Output of a DFT surrogate

amorphous tantalum bismuth titanium oxide (Bi/(Ta+Bi+Ti) = 0.35, Ti/(Ta+Bi+Ti) = 0.11) by ML-r2SCAN with HSE06's shift (remark: a learned potential made the glass; this method failed a lab check) -> estimated Tauc gap energy ET 4.1 eV